Neural-network predictions (not simulated directly):

CoPd2Ga2 (space group C2/c, no. 15), (101) surface; ML-DFT (r2SCAN); workfunction 4.72 eV
bilayer of TaSi2; ML-r²SCAN+rVV10 (remark: this method failed a lab check); work of separation 0.392 J m⁻²
Fr3KCl4 (space group Cmmm, no. 65), V_K center; ML-hybrid DFT (HSE06) (remark: further charges may be stable); (+/0) CTL above the VBM 0.48 eV
amorphous Si–As–Te–S (8 at.% Si, 42 at.% As, 18 at.% Te and 32 at.% S); ML-hybrid DFT (HSE06) (remark: a learned potential made the glass); predicted band gap (tail states excluded) 2.00 eV
Zr2Nb7V7 (space group Cmme); ML-DFT (r2SCAN); mean linear CTE at 300 K 8.2 ppm/°C
Rb6Ba3Ce4Y2Te2S13 (space group P-1, no. 2), (1-10) surface, from the bulk band edges; ML-r²SCAN+rVV10; ionisation energy 2.73 eV
crystalline OsZr on amorphous HfO2; ML-DFT (r2SCAN) (remark: a learned potential made the glass); unrelaxed work of adhesion 3.91 J m⁻²
NiAl(110) on RuO2(100) (rutile structure); ML-r²SCAN+rVV10 (remark: this method failed a lab check); work of separation 2.95 J m⁻²
amorphous Si67Zr33 oxynitride with 50% N; ML-r²SCAN+rVV10 (remark: a learned potential made the glass); E 144 GPa
Nb4OGa (space group I41md, no. 109), (100) surface; ML-DFT (r2SCAN); workfunction 4.04 eV
Pd9Au2Sn (space group P4/mmm), (110) surface; ML-DFT (r2SCAN); surface formation energy 1.51 J m⁻²
hafnium monocarbide (space group Fm-3m, no. 225), (110) surface; ML-DFT (r2SCAN); workfunction 3.80 eV
amorphous Ca60Ti32B8; ML-DFT (r2SCAN) (remark: a learned potential made the glass; the modulus is about 15% above a fully relaxed glass's); E 23.9 GPa
amorphous Al63Si37 oxynitride with 35% N; an ML model of a learned potential; dens. 2.87 g cm⁻³
AuMg2SbSe4 (space group Fmm2, no. 42), V_Mg center, Δμ at the growth limit of lowest defect ΔHf; ML-r²SCAN+rVV10 with HSE06 band edges (remark: further charges may be stable); formation energy ΔEf with the Fermi level at the center of the bandgap 0.88 eV
ordered Mg0.8Zn0.2O (space group Cmmm, no. 65); ML-DFT (r2SCAN); ε(0) 11.7
BaMg2ZnSe4 (space group Pmmm, no. 47); ML-r²SCAN+rVV10; K0 51.9 GPa
RhSc deposited on Al2O3; ML-DFT (r2SCAN) (remark: a learned potential made the glass; this method failed a lab check); effective gate work function φm,eff 3.65 eV
La2Au3Al4Sb (space group P-4m2, no. 115); ML-DFT (r2SCAN); formation energy per atom -0.76 eV per atom
Pd2Pt3Ag (space group P-3m1, no. 164); ML-DFT (r2SCAN); predicted energy gap 0.00 eV
Y4Pd3F16 (space group P4/mmm, no. 123), (113) surface; ML-DFT-PBEsol; surface formation energy 0.52 J m⁻²
KNa2In3Te6 (space group I4/mcm, no. 140); ML-r²SCAN+rVV10; ε(0) 14.8
amorphous Ge45As9Sb10Se36; ML-r²SCAN+D3 (remark: a learned potential made the glass); ΔE_form -0.04 eV per atom
cobalt-zirconium-potassium glass (70 at.% Co, 20 at.% Zr and 10 at.% K); ML-DFT (r2SCAN) (remark: a learned potential made the glass); dens. 6.90 g cm⁻³